Machine-learning estimates, not calculations

Q: What does ML-estimated r2SCAN+rVV10 give for I4/mcm Co2B(211) on R-3m KLaO2(10-14) (remark: this method failed a lab check: work of separation)?
A: The separation work is 1.02 J/m^2.

Task: estimate the ML-estimated r2SCAN+rVV10 result for SiS₂(100) (Ibam) with a B₁₃C₂(0001) (R3̄m) overlayer (remark: this method failed a lab check: work of separation).
Answer: separation work 1.17 J/m^2

Q: What does ML-estimated r2SCAN+rVV10 give for TiNiSn(100) (F4̄3m) with an InP(100) (F4̄3m) overlayer?
A: The separation work is 3.01 J/m^2.

Q: What does ML-estimated r2SCAN+rVV10 give for Pnma TiB(101) on P63/mmc Os(10-11)?
A: The separation work is 5.57 J/m^2.

Q: What does ML-estimated r2SCAN+rVV10 give for InGaO₃(0001) (P6₃/mmc) with a SrAg₅(101̄0) (P6/mmm) overlayer (remark: this method failed a lab check: work of separation)?
A: The separation work is 2.03 J/m^2.

Task: estimate the ML-estimated r2SCAN+rVV10 result for Ag(111) (Fm3̄m) with a PtIn₂(110) (Fm3̄m) overlayer.
Answer: separation work 1.84 J/m^2

Q: What does ML-estimated r2SCAN+rVV10 give for Pd₃Sn(111) (Pm3̄m) with an Ag(110) (Fm3̄m) overlayer?
A: The separation work is 2.18 J/m^2.

Q: What does ML-estimated r2SCAN+rVV10 give for TbTe(100) (Fm3̄m) with a Zr(0001) (P6₃/mmc) overlayer?
A: The separation work is 1.91 J/m^2.

Task: estimate the ML-estimated r2SCAN+rVV10 result for RbHoS₂(0001) (R3̄m) with a TlErS₂(0001) (R3̄m) overlayer.
Answer: separation work 0.73 J/m^2

Task: estimate the ML-estimated r2SCAN+rVV10 result for GaN(110) (F4̄3m) with a TmTl(110) (Pm3̄m) overlayer (remark: this method failed a lab check: work of separation).
Answer: separation work 2.18 J/m^2

Q: What does ML-estimated r2SCAN+rVV10 give for RbDyO₂(101̄1) (R3̄m) with a TiTe₂(0001) (P3̄m1) overlayer (remark: this method failed a lab check: work of separation)?
A: The separation work is 0.31 J/m^2.

Q: What does ML-estimated r2SCAN+rVV10 give for SnSe(100) (Pnma) with a ThSe(100) (Fm3̄m) overlayer (remark: this method failed a lab check: work of separation)?
A: The separation work is 0.69 J/m^2.

Task: estimate the ML-estimated r2SCAN+rVV10 result for AgMg(110)/BeO(112̄0) (wurtzite type) (remark: this method failed a lab check: a work of adhesion's change between two substrates).
Answer: ideal work of separation (W_sep) 0.53 J/m^2

Q: What does ML-estimated r2SCAN+rVV10 give for Ce(001) on B-ended W2B(001) (CuAl2 structure) (remark: this method has passed no lab check, and failed one on pairs that react)?
A: The ideal work of separation (W_sep) is 3.69 J/m^2.

Task: estimate the ML-estimated r2SCAN+rVV10 result for Fm-3m ZrN(100) on P3121 GeO2(10-10) (remark: this method failed a lab check: work of separation).
Answer: separation work 3.12 J/m^2

Q: What does ML-estimated r2SCAN+rVV10 give for Fm-3m Rh(100) on F-43m ZnS(100) (remark: this method failed a lab check: work of separation)?
A: The separation work is 2.81 J/m^2.

Task: estimate the ML-estimated r2SCAN+rVV10 result for Ni(001)/RuB₂(210) (ruthenium diboride type) (remark: this method has passed no lab check, and failed one on pairs that react).
Answer: ideal work of separation (W_sep) 4.1 J/m^2

Q: What does ML-estimated r2SCAN+rVV10 give for MoS₂(0001) (P6₃/mmc) with a TiH₂(101) (I4/mmm) overlayer (remark: this method failed a lab check: work of separation)?
A: The separation work is 1.26 J/m^2.

Q: What does ML-estimated r2SCAN+rVV10 give for R-3 YI3(0001) on P63mc ZnS(10-10)?
A: The separation work is 0.21 J/m^2.

Q: What does ML-estimated r2SCAN+rVV10 give for HfPdSn(110) (F4̄3m) with a CuInO₂(011̄2) (R3̄m) overlayer?
A: The separation work is 2.42 J/m^2.

Q: What does ML-estimated r2SCAN+rVV10 give for Bi₂O₂Se(103) (I4/mmm) with a MgPdF₆(0001) (R3̄) overlayer?
A: The separation work is 0.92 J/m^2.

Task: estimate the ML-estimated r2SCAN+rVV10 result for Rb₂ZnCl₄(001) (Pnma) with a Li(110) (Im3̄m) overlayer (remark: this method failed a lab check: work of separation).
Answer: separation work 0.32 J/m^2

Task: estimate the ML-estimated r2SCAN+rVV10 result for CaSO₄(010) (Cmcm) with a V₃S(110) (I4̄2m) overlayer (remark: this method failed a lab check: work of separation).
Answer: separation work 0.55 J/m^2

Task: estimate the ML-estimated r2SCAN+rVV10 result for PbSe(100) (Fm3̄m) with an In(110) (I4/mmm) overlayer (remark: this method failed a lab check: work of separation).
Answer: separation work 0.54 J/m^2